Estimates, from a fitted model

# ML-estimated bandgap [eV]; ML-estimated formation enthalpy [eV/atom]; ML-estimated bulk modulus [GPa]
Rb2MgGe3Se8: 2.15, -0.80, 20
CoCu₂GeSe₄: 1.31, -0.32, 64
KDyO₂: 5.75, -3.1, 90
CaV2F12: 3.89, -3.0, 19
BaScAgS₃: 2.24, -1.8, 60
Cs₂NiH₂Te₄N₄O: 1.50, -0.21, 19
Rb₂Mo₂.₇₅S₀.₂₅Se₃O₁₆: 3.15, -1.6, 36
GeS0.21Se0.79: 1.25, -0.29, 37
CuGa0.29Cr0.71O2: 2.94, -1.7, 160
Rb2K2RuO4: 1.06, -1.5, 38
Tl2Ti(AsSe3)2: 0.87, -0.50, 28
Cs6Y3Na3Ce2Br24: 3.39, -2.2, 15
Ba₃InS₃.₆Te₀.₄Cl: 3.13, -2.1, 41
CeNd₂CrO₈: 2.35, -3.2, 130
Ga₀.₆₈In₀.₃₂As₀.₅Sb₀.₅: 0.54, -0.26, 63
Rb₀.₉₈K₀.₀₂Br: 7.01, -2.0, 14
Mo₆PbN₁₄: 1.20, -0.10, 140
NaZn₂GaO₄ (Pmn2₁): 3.66, -2.0, 100
Tm₄TiZnSe₄O₅: 0.77, -2.8, 90
Mg0.92Ga2O3.9S0.1: 5.31, -2.5, 170
Sr2Ta2Se7: 0.95, -1.4, 44
Si4P4Rh: 1.85, -0.49, 120
Sr₃La₃(Zn₃O₇)₂: 3.89, -2.7, 120
Mg₃Sb₀.₉Bi₁.₁: 0.15, -0.41, 42